Predictions of a model fitted to DFT for materials that may not exist:

O₄Pd₃W (P1̄, #2) by ML-r2SCAN → estimated energy band gap 0.0 eV
crystalline Hf3W on amorphous HfO2 with 7 O/nm² between them by ML-r2SCAN (remark: a learned potential made the glass; this method failed a lab check) → effective workfunction Φ_eff 3.5 eV
monolayer BiOI on Pt(100) by ML-r²SCAN+rVV10 → work of separation without relaxation 1.0 J/m^2
AgAu₃Zn₄ (R3̄m, #166) by ML-r2SCAN → plasma frequency 8.7 eV
AlLiMg₂S₄ (Pmn2₁, #31), (0 1 0) slab, from the bulk band edges by ML-r2SCAN → E_vac − E_VBM 6.7 eV
F₆HfPb (R3̄, #148) by ML-HSE06 → estimated energy band gap 7.0 eV
Lu₂SeSi (I4₁/amd, #141) by ML-HSE06 → estimated energy band gap 0.0 eV
AsBBaF₈ (P3m1, #156) by ML-r²SCAN+rVV10 → E_form -3.1 eV per atom
melt-quenched amorphous Si₀.₃₅B₀.₃₄Al₀.₃₁O₀.₈₉N₀.₅₂ by ML-r²SCAN+rVV10 (remark: a learned potential made the glass) → gravimetric density 2.6 g/cm3
junction between In₀.₆₂₅Ga₀.₃₇₅As₀.₈₇₅Sb₀.₁₂₅ and In₀.₀₆₂₅Al₀.₉₃₇₅As, coherently strained to (001)-oriented InP by ML-HSE06 + SOC (remark: this method failed a lab check) → conduction band offset Ec(In₀.₀₆₂₅Al₀.₉₃₇₅As) − Ec(In₀.₆₂₅Ga₀.₃₇₅As₀.₈₇₅Sb₀.₁₂₅) 0.7 eV
CoS₃Te₃Y₈ (R3̄m, #166) by ML-r²SCAN+rVV10 → plasma frequency 2.0 eV
F₆SnSr (Cmme, #67), Al_Sn, at the defect's most favorable μ limit by ML-r²SCAN with HSE06 band edges (remark: further charges may be stable) → formation energy with the Fermi level at midgap 0.2 eV
scheelite-type CaO₄Se by ML-HSE06 → optical dielectric constant 3.0
2L-Ta₃RhSe₈ by ML-r²SCAN+rVV10 (remark: this method failed a lab check) → work of separation 0.34 J/m^2
CaCoGa₄Ni₂ (R3̄m, #166) by ML-r2SCAN → estimated energy band gap 0.0 eV
Fe₃Mn (P6₃/mmc, #194) by ML-r2SCAN → plasma frequency 3.6 eV
Tl(0001)/single-layer h-BN junction by ML-r²SCAN+rVV10 with HSE06 band edges (remark: this method failed a lab check) → n-SBH 2.2 eV
AsB₂CuLiPt (Cm, #8), As and Cu on each other's sites, charge: 0 by ML-r2SCAN → formation energy of a pair of neighbouring anti-site defects 2.3 eV
ScInS3 (Cmc21), Fe on Sc's site by ML-r²SCAN+rVV10 with HSE06 band edges (remark: further charges may be stable) → (0/-) CTL above the VBM 1.3 eV
amorphous Y₀.₈Nd₀.₂O₁.₅/GaN interface by ML-r²SCAN with hybrid band edges (remark: a learned potential made the glass; this method failed a lab check; 4f levels left out) → conduction band discontinuity (barrier for electrons) 1.4 eV
As₅Ca₂Pd₆ (I4/mmm, #139), (1 1 0) slab by ML-r2SCAN → γ_surf 0.7 J/m^2
P42/mnm TaO2(110) on P63mc GaN(10-10) by ML-r²SCAN+rVV10 with HSE06 band edges (remark: this method failed a lab check) → n-SBH 0.7 eV
Cs₂Hf₃O₈ (P2₁/m, #11), (1 0 1̄) slab by ML-r2SCAN → E_vac − E_VBM 3.6 eV
As₂CaCuO₇ (P2₁/c, #14) by ML-r2SCAN → electron band mass 25 mₑ